{"formula": "Ga4 O8 Ti1", "sg": "C2/m, No. 12", "case": "N on the O site (N(O))", "xc": "ML-r2SCAN with HSE06 band edges", "remark": "further charges may be stable", "transition level ε(+1/0) measured from the VBM [eV]": 1.2}
{"formula": "NdSb (100)/Dy₂O₃ (110)", "xc": "ML-r2SCAN+rVV10", "remark": "this method failed a lab check", "ideal work of separation (W_sep) [J/m2]": 0.9}
{"formula": "double perovskite strontium copper tungstate", "xc": "ML-r2SCAN+U, with HSE06's ε∞", "ε(0)": 23}
{"formula": "Ge impurity in Cu at T = 500 K", "xc": "ML-r2SCAN", "free energy of grain boundary segregation [eV]": -0.4}
{"formula": "amorphous In38Ga29Zn21Ni12 oxide", "xc": "ML-r2SCAN+rVV10", "remark": "a learned potential made the glass", "mass per unit volume [g cm⁻³]": 6.1}
{"formula": "SrLaO2Br", "sg": "Cmcm", "xc": "ML-GW (G₀W₀@r2SCAN)", "predicted Eg [eV]": 5.6}
{"formula": "a-Al₀.₆₁Hf₀.₂₅Ta₀.₁₄Ox", "xc": "ML-r2SCAN", "remark": "a learned potential made the glass", "total dielectric constant (electronic + ionic)": 13}
{"formula": "Ba2 Ca1 S6 Sr3", "sg": "C2/m, No. 12", "case": "vacancy on the Ba sublattice (V(Ba))", "xc": "ML-HSE06", "remark": "further charges may be stable", "transition level ε(0/-1) measured from the VBM [eV]": 0.8}